trigonal Ba3O14P2WZn3 in P321, #150
functional: ML-r2SCAN
maximum effective transverse piezoelectric coefficient e_31,f: 0.6 C m⁻²

monoclinic LiO7SiSn3Tl3 in P2_1, #4
functional: ML-r2SCAN
maximum effective transverse piezoelectric coefficient e_31,f: 0.27 C m⁻²

monoclinic Bi6O16TiV2 in C2, #5
functional: ML-r2SCAN
maximum effective transverse piezoelectric coefficient e_31,f: 0.7 C m⁻²

tetragonal GeMoO6Tc in P4_2nm, #102
functional: ML-r²SCAN+U and HSE06
maximum effective transverse piezoelectric coefficient e_31,f: 0.33 C m⁻²

tetragonal ordered AlSb0.5As0.5 in I-42d, #122
functional: ML-r²SCAN+rVV10 and r²SCAN
maximum effective transverse piezoelectric coefficient e_31,f: 0.07 C m⁻²

CuGaSeS in I212121
functional: ML-r2SCAN
maximum effective transverse piezoelectric coefficient e_31,f: 0.05 C m⁻²

MgZn3As2N6 in P21
functional: ML-r2SCAN
maximum effective transverse piezoelectric coefficient e_31,f: 0.7 C m⁻²

orthorhombic BiCu2O6P in Pmn2_1, #31
functional: ML-r2SCAN
maximum effective transverse piezoelectric coefficient e_31,f: 0.8 C m⁻²

rhombohedral ordered Sr0.5Ba0.5Se0.5S0.5 in R3m, #160
functional: ML-r²SCAN+rVV10 and r²SCAN
maximum effective transverse piezoelectric coefficient e_31,f: 0.06 C m⁻²

monoclinic F4HORbTe in P2_1, #4
functional: ML-r2SCAN
maximum effective transverse piezoelectric coefficient e_31,f: 0.21 C m⁻²

tetragonal As2LaLuO2Zn2 in P4mm, #99
functional: ML-r2SCAN
maximum effective transverse piezoelectric coefficient e_31,f: 1.4 C m⁻²

triclinic Lu2O7V2 in P1, #1
functional: ML-r²SCAN+U and HSE06
maximum effective transverse piezoelectric coefficient e_31,f: 1.0 C m⁻²

La3Bi5ZrO14 in P321
functional: ML-r2SCAN
maximum effective transverse piezoelectric coefficient e_31,f: 1.8 C m⁻²

trigonal F9FeIn2 in P321, #150
functional: ML-r2SCAN
maximum effective transverse piezoelectric coefficient e_31,f: 0.21 C m⁻²

Nd2Se2Te in Cmc21
functional: ML-r²SCAN+rVV10 and r²SCAN
maximum effective transverse piezoelectric coefficient e_31,f: 0.6 C m⁻²

BaMg2O3 in Cc
functional: ML-r2SCAN
maximum effective transverse piezoelectric coefficient e_31,f: 0.8 C m⁻²